Estimated by a model fitted to DFT

The strontium–fluorine complex (Sr_{Hf}–Fᵢ) in ferroelectric orthorhombic HfO₂ was studied in estimated DFT-HSE06, where its Eb (Sr_{Hf}× + Fᵢ′ → (Sr_{Hf}-Fᵢ)′, isolated defects minus complex) equals 1.84 eV.